Estimates, from a fitted model

For each compound: ML-estimated fundamental band gap [eV]; ML-estimated atomic volume [Å³]; ML-estimated formation enthalpy [eV/atom]; ML-estimated Debye temperature Θ_D [K]; ML-estimated thermal conductivity [W/m·K]
Te2.91S0.09Bi2: 0.19 33.5 -0.16 160 1.21
rubidium nickel platinum bromide Rb2NiPtBr8: 1.51 30.8 -0.99 123 0.58
K3Ga3Si0.14Ge6.86S20: 3.23 23.9 -0.80 254 1.12
gallium copper selenide Ga0.98Cu1.02Se2.01: 1.65 21.8 -0.58 264 5.6
Sr3Se1.6S3ClO6.4: 3.75 18.06 -2.08 278 1.20
lithium sodium fluoride Li0.1Na0.9F: 10.90 12.08 -3.00 489 7.6
K2Te4Hg3: 1.48 34.1 -0.54 118 0.384
Li7P3Se11: 2.36 22.4 -0.83 211 1.65
samarium tungsten oxide Sm2WO6: 3.78 13.41 -3.24 391 2.64
Dy2.9La0.1Mg0.5SiS7: 2.68 20.9 -1.90 305 1.01
strontium dysprosium gallium sulfide SrDyGaS3: 2.41 24.3 -1.88 262 1.01
CuH8Br2N2F2: 2.75 11.24 -0.80 257 1.37
Zr0.4Hf0.6O2: 5.23 11.66 -3.86 514 5.8
PrBSe3: 1.99 23.1 -1.23 231 1.26
Mo3TbRbK2Se12 (P21, no. 4): 1.50 29.4 -0.88 153 0.79
H3C6O2: 2.73 10.37 -0.18 308 4.13
MgRb2Ge3Se8: 2.15 29.5 -0.80 173 0.68
LaCr3S6: 0.92 18.35 -1.30 366 1.53
LiH7RuPt2: 2.42 8.83 -0.16 274 10.5
barium cadmium copper sulfide BaCdCuS3: 1.96 23.1 -1.21 247 0.86
cesium zinc tungsten oxide CsZn0.53W1.47O6 (Fd-3m, no. 227): 4.01 16.56 -2.24 248 1.31
Ba0.85Sr0.15B2O4: 6.15 13.41 -2.96 305 2.93
strontium scandium aluminum sulfide SrSc1.8Al0.2S4: 2.44 21.4 -2.23 368 2.03
NaInTe0.06Se1.94: 2.60 24.5 -0.95 219 1.02
Lu2S2IF: 3.14 25.3 -2.57 202 2.30
Hg3Sn2Rb2Te4S4: 1.67 32.2 -0.53 135 0.368
cesium vanadium oxide Cs2V4O11: 2.10 16.80 -2.41 290 1.60
erbium nickel platinum antimonide ErNi0.768Pt0.192Sb (F-43m, no. 216): 0.13 21.1 -1.01 302 2.95
TiTeSe2O8 (Aem2, no. 39): 3.32 13.96 -1.52 321 1.20
thulium aluminum oxide TmAlO3: 7.90 9.98 -3.77 602 6.9
CsPbBr2.26Cl0.74: 2.45 38.0 -1.48 126 0.297
EuTmW2O9: 3.90 12.99 -2.98 356 3.46